Estimates, from a fitted model

ML-estimated Debye temperature [K]:
InCoGa2 intermetallic | 320
cobalt mercury nitride Co3HgN | 332
scandium tantalum sulfide ScTa3S6 | 341
LuAuBi intermetallic | 175
In0.3Tl0.7Pd | 201
MnTa3Se6 | 216
copper aluminum sulfide Cu2Al4S3 | 387
Fe2Cl2O7 | 299
Ni0.4Rh0.6 intermetallic | 452
GdNi2Sn2 intermetallic | 249
praseodymium neodymium silver antimonide Pr0.2Nd0.8AgSb2 | 235
Mn3CoTe6Se | 206
Zn3Cr | 371
strontium silicide SrSi3 | 414
selenium tetrafluoride (SeF4) | 184
Tb0.98Y0.02 intermetallic | 174
Fe7Ni10 | 432
NdNi4As12 | 345
Co0.96Rh0.04 intermetallic (P63/mmc, No. 194) | 442
Ru4TlYb intermetallic | 231
CsBC2O8 | 242
hafnium telluride HfTe12 | 151
TiNbMoSi3 | 544
Fe2.92Ge0.204Si0.816Te2 | 233
Cr0.7Ni5.3 intermetallic (Fm-3m, No. 225) | 474
HfNi2Ge | 297
cerium gallium antimonide Ce2Ga5Sb | 263
Zn3Al2Si6O18 | 622
YbGaIn intermetallic (P6/mmm, No. 191) | 221
CeFe2B2 | 440
BiBSeSO | 178
SrEu3Mn6Fe2As8 | 258